Estimated by a model fitted to DFT

At the ML-r2SCAN+rVV10 level, α-Al(100) covered by hexagonal PdTe(101̄0) shows a work of separation of 1.8 J/m².
At the ML-r2SCAN+rVV10 level, tetragonal LuVO₄(100) covered by WC-type MoP(101̄1) (remark: this method failed a lab check: work of separation) shows a work of separation of 1.1 J/m².
According to ML-r2SCAN+rVV10, bcc Nb(111) covered by tetragonal NbP(103) has a work of separation of 3.7 J/m².
At the ML-r2SCAN+rVV10 level, wurtz-stannite Cu₂HgSiS₄(010) covered by cubic ZnS(111)A shows a work of separation of 0.5 J/m².
At the ML-r2SCAN+rVV10 level, tetragonal SnO₂(100) covered by cubic Co₂MnSi(110) (remark: this method failed a lab check: work of separation) shows a work of separation of 2 J/m².
At the ML-r2SCAN+rVV10 level, Nb(110) on WO2(111) (tugarinovite structure) (remark: this method has passed no lab check, and failed one on pairs that react) shows a work of separation of 3.1 J/m².
According to ML-r2SCAN+rVV10, tetragonal LaCuOSe(102) covered by cubic MgAg(111) (remark: this method failed a lab check: work of separation) has a work of separation of 1.1 J/m².
According to ML-r2SCAN+rVV10, Fm-3m Ag(110) on I4/mmm HfH2(101) has a work of separation of 1.9 J/m².
According to ML-r2SCAN+rVV10, Pnma SrV2O6(100) on Pnma CuSbS2(001) has a work of separation of 0.4 J/m².
At the ML-r2SCAN+rVV10 level, trigonal CaMg₂As₂(0001) covered by orthorhombic ZnSb(001) shows a work of separation of 0.6 J/m².
At the ML-r2SCAN+rVV10 level, rhombohedral BiAlO₃(112̄0) covered by orthorhombic Pd₃S(001) (remark: this method failed a lab check: work of separation) shows a work of separation of 1.6 J/m².
At the ML-r2SCAN+rVV10 level, hexagonal MoTe₂(0001) covered by delafossite PtCoO₂(011̄2) (remark: this method failed a lab check: work of separation) shows a work of separation of 0.7 J/m².
According to ML-r2SCAN+rVV10, tetragonal PbTiO₃(100) covered by tetragonal CdGeAs₂(110) has a work of separation of 0.7 J/m².
At the ML-r2SCAN+rVV10 level, hexagonal Al₅C₃N(0001) covered by hexagonal Sc₅Ge₃(101̄0) (remark: this method failed a lab check: work of separation) shows a work of separation of 1.7 J/m².
According to ML-r2SCAN+rVV10, scheelite-structured CaMoO₄(112) covered by Pt₃Sn(111) (remark: this method failed a lab check: a work of adhesion's change between two substrates) has a work of separation of 0.7 J/m².
At the ML-r2SCAN+rVV10 level, hexagonal NbN(101̄1) covered by orthorhombic Ni₂Ge(101) shows a work of separation of 3.5 J/m².